Estimated by a model fitted to DFT

ZrSiO4 in I41/amd, Sc on Zr's site next to interstitial O
functional: ML-HSE06
stabilization energy of the pair in Sc_Zr(-1) + O_i(0) → Sc_Zr–O_i(-1): 0.21 eV

2H-MoS2, substitutional Re on the Mo sublattice beside Ba at a Mo site
functional: ML-predicted HSE06
energy lowering upon pairing, Ba_Mo(-2) + Re_Mo(+1) → Ba_Mo–Re_Mo(-1): 0.97 eV

alpha-Al2O3 in R-3c, V_Al-V_Al pair
functional: surrogate HSE06
binding energy of the pair in charge state -5: -1.08 eV

4H-SiC in P63mc, complex of beryllium substituting for silicon and oxygen on the silicon site
functional: ML-predicted HSE06
stabilization energy of the pair in Be_Si(-2) + O_Si(0) → Be_Si–O_Si(-2): 0.53 eV

HfZrO4 in Pc, Ta on Hf's site next to interstitial Mn, an ordered alloy
functional: estimated HSE06
binding energy for Ta_Hf(0) + Mn_i(-1) → Ta_Hf–Mn_i(-1): 0.66 eV

wurtzite AlN, Ag on Al's site next to Si on Al's site
functional: ML-predicted HSE06
neutral-state association energy: 5.21 eV

bixbyite In2O3, complex of Ge occupying one In site and one Lu atom in place of a host In atom at nearest-neighbour separation
functional: ML-estimated HSE06
binding energy of the complex formed via Ge_In(+1) + Lu_In(0) → Ge_In–Lu_In(+1): 0.05 eV

β-Si3N4, nearest-neighbour pair of Ta occupying one Si site and the Hf-on-Si substitution
functional: surrogate HSE06
equilibrium binding energy at mid-gap: 0.16 eV

HfO2 in Pca21, extra, interstitial N atom beside La substituting for Hf
functional: ML-estimated HSE06
neutral binding energy: 2.33 eV

m-ZrO2, 1NN complex of a single W atom replacing Zr with substitutional Nb on the Zr site
functional: ML-estimated HSE06
energy lowering upon pairing, Nb_Zr(-1) + W_Zr(-1) → Nb_Zr–W_Zr(-2): -0.08 eV

tetragonal SrTiO3, S atom occupying an O site paired with a vacancy on the Ti site
functional: ML-predicted HSE06
neutral complex dissociation energy: 3.56 eV

rutile SnO2 in P42/mnm, nearest-neighbor pair of an extra, interstitial Cl atom and Mg on the Sn site
functional: estimated HSE06
energy released by the reaction Mg_Sn(+1) + Cl_i(+1) → Mg_Sn–Cl_i(+2): 1.32 eV

wurtzite ZnO in P63mc, F_O-Lu_Zn pair
functional: ML-estimated HSE06
charge-neutral pair binding energy: -0.59 eV

CuAu-type InGaAs2, vacant As site directly beside a vacant Ga site, an ordered alloy
functional: estimated HSE06
energy gain upon v_As(+1) + v_Ga(-1) → v_As–v_Ga(0): 1.61 eV

cubic diamond (C), Be on C's site next to interstitial Cr
functional: ML-predicted HSE06
binding energy (positive if they attract) (Be_C(0) + Cr_i(+2) → Be_C–Cr_i(+2)): 4.22 eV

germanium, Cl on Ge's site next to a vacancy of Ge
functional: ML-estimated HSE06
binding energy (positive if they attract) (Cl_Ge(+2) + v_Ge(-1) → Cl_Ge–v_Ge(+1)): 3.04 eV

zinc-blende SiGe, 1NN complex of O substituting for Si with the Se_Ge substitutional defect, an ordered alloy
functional: estimated HSE06
Fermi-level-dependent binding energy at the conduction band's bottom: 2.29 eV

α-quartz SiO2, substitutional Ga on the Si site immediately neighbouring the Cr_i defect
functional: estimated HSE06
energy gain upon Ga_Si(-1) + Cr_i(0) → Ga_Si–Cr_i(-1): 0.41 eV

monoclinic Ga2O3, first-neighbour pair formed by the Al-on-Ga substitution and one Na atom in place of a host Ga atom
functional: ML-predicted HSE06
binding energy, neutral complex from neutral partners: 0.1 eV

bixbyite Sc2O3, F interstitial and substitutional Mg on the Sc site side by side
functional: estimated HSE06
binding energy (positive if they attract) (Mg_Sc(-1) + F_i(0) → Mg_Sc–F_i(-1)): 0.34 eV

silicon, Zn_Si-Cl_i complex
functional: surrogate HSE06
binding energy with the Fermi level at mid-gap: 1.45 eV

cubic CeO2, W substituting for Ce directly beside Sr on the Ce sublattice
functional: ML-HSE06
E_B (neutral): 4.94 eV

zinc-blende GaAs in F-43m, Sc_Ga substitutional defect and a vacancy on the Ga sublattice side by side
functional: surrogate HSE06
defect-pair binding energy for Sc_Ga(0) + v_Ga(-2) → Sc_Ga–v_Ga(-2): 0.16 eV

InGaZnO4 in P2/m, nearest-neighbor pair of Ga replacing a Zn atom and an Al atom occupying a Ga site, an ordered alloy
functional: estimated HSE06
binding energy with the Fermi level at the conduction band's bottom: 0.02 eV

zinc-blende GaSb in F-43m, K_i defect and B occupying one Ga site on neighbouring sites
functional: estimated HSE06
binding energy with the Fermi level at mid-gap: -0.05 eV

B3 AlAs, Br_As-C_As complex
functional: surrogate HSE06
binding energy of the -1 complex: 0.23 eV

zinc-blende InP in F-43m, Sn replacing an In atom beside B in place of one In atom
functional: ML-predicted HSE06
Fermi-level-dependent binding energy at the conduction band's bottom: -0.03 eV

zinc-blende BAs, As on B's site next to Sr on B's site
functional: ML-estimated HSE06
binding energy (positive if they attract) (As_B(+1) + Sr_B(-1) → As_B–Sr_B(0)): 0.45 eV

hexagonal BN, Zr on B's site next to interstitial Mn
functional: ML-predicted HSE06
binding energy (positive if they attract) (Fermi level at the valence band's top): -0.99 eV

bulk 2H-WSe2, complex of a lanthanum atom occupying a tungsten site and a sodium atom occupying a tungsten site
functional: ML-estimated HSE06
binding energy (positive if they attract) (La_W(-1) + Na_W(-2) → La_W–Na_W(-3)): 0.58 eV

MgO in Fm-3m, H at an interstitial site and the Fe_i defect side by side
functional: ML-HSE06
binding energy (positive if they attract) (Fermi level at the conduction band's bottom): 0.44 eV

fluorite CaF2, Al_Ca-F_i pair
functional: ML-estimated HSE06
binding energy (positive if they attract) (Al_Ca(-1) + F_i(-1) → Al_Ca–F_i(-2)): 0.03 eV